Values estimated by a neural network for materials that may not exist:

We ran ML-r²SCAN+U on a neutral zirconium vacancy defect in orthorhombic Zr2SiO5 (space group No. 70) (Zr-rich) and found that its ΔEf is 2.23 eV.
We ran ML-hybrid DFT (HSE06) on the (0 0 1) surface of orthorhombic calcium pentafluoroaluminate (space group No. 19) (from the bulk band edges) and found that its ionization potential (IP) is 10.39 eV.
We ran ML-r²SCAN with HSE06 band edges on a Hf3Ge2 contact on Cd2SeTe(001) (remark: this method failed a lab check) and found that its n-type barrier height is -0.01 eV.
We ran ML-r²SCAN+rVV10 with HSE06 band edges on the Na2Se(111) (Fm-3m)/HfZrO4(001) (P-1) [baddeleyite (001)] interface and found that its VBO (film − the substrate) is 2.17 eV.
We ran ML-DFT (r2SCAN) on Y3Cd3InCuW4 (space group Cmce) and found that its shear modulus G is 43.8 GPa.
When a-Ga10Ge4Te72S14 (at.%) is calculated with ML-hybrid DFT (HSE06) (remark: a learned potential made the glass), the estimated electronic band gap ignoring tail states is 1.29 eV.
When the Ag3PO4(100) (P-43n)/Ga2O3(100) (C2/m) interface is calculated with ML-r²SCAN+rVV10 with HSE06 band edges, the VBO (film − the substrate) is 1.33 eV.
We ran ML-r²SCAN+rVV10 on amorphous Si63La22B15 oxide (remark: a learned potential made the glass) and found that its mass per unit volume is 3.30 g cm⁻³.
We ran ML-DFT (r2SCAN) on trigonal Ti5Sm2N4 (space group No. 164) (remark: 4f levels left out) and found that its estimated VBM–CBM gap is 0.00 eV.
When interstitial H in DyBi2O4I (space group P4/mmm) (in the growth that favours it most) is calculated with ML-r²SCAN with HSE06 band edges (remark: further charges may be stable), the formation energy for EF in the middle of the band gap is 0.65 eV.
When an isolated Mg solute atom in rhombohedral elemental bismuth (space group No. 166) is calculated with ML-r²SCAN+rVV10, the solution enthalpy referenced to the pure solute element is 0.38 eV.
We ran ML-DFT (r2SCAN) on CsBi2Ag3O5 (space group Cmcm) and found that its bulk modulus B is 32.6 GPa.